Machine-learning estimates, not calculations

According to estimated HSE06 hybrid DFT, the Sn-Ni pair (Sn_Ga–Ni_Ga) in wurtzite GaN (remark: shallow levels aren't counted) has a donor ionization energy (0/+1) of 2.69 eV.